Surrogate-model predictions for possibly hypothetical materials

We ran ML-r2SCAN on BaC₂N₂S₂ in C2/c (at T = 300 K) and found that its polycrystalline lattice thermal conductivity (100 nm grain size) is 0.81 W/m-K.

We ran ML-r2SCAN on Ca₃Na₄O₁₃Ti₄ in Pmc2₁ (at T = 300 K) and found that its polycrystalline lattice thermal conductivity (100 nm grain size) is 2.38 W/m-K.

We ran ML-r2SCAN on La3AgGeS7 in P63 (at 300 K) and found that its polycrystalline lattice thermal conductivity (100 nm grain size) is 1.41 W/m-K.

We ran ML-r2SCAN+rVV10 on AsBaSbSrZn in Cmc2₁ (at T = 300 K) and found that its polycrystalline lattice thermal conductivity (100 nm grain size) is 1.24 W/m-K.

When AcCGaO₅ in P2₁/c (at T = 300 K) is calculated with ML-r2SCAN+U, the polycrystalline lattice thermal conductivity (100 nm grain size) is 1.87 W/m-K.

We ran ML-r2SCAN on Al₆O₂₀Sb₆W in C2 (at T = 300 K) and found that its polycrystalline lattice thermal conductivity (100 nm grain size) is 2.95 W/m-K.

We ran ML-r2SCAN+rVV10 on BiGdS₃ in P2₁/m (at T = 300 K) and found that its polycrystalline lattice thermal conductivity (100 nm grain size) is 1.76 W/m-K.

When AgCdCuSiTe₄ in I4̄ (at T = 300 K) is calculated with ML-r2SCAN, the polycrystalline lattice thermal conductivity (100 nm grain size) is 1.11 W/m-K.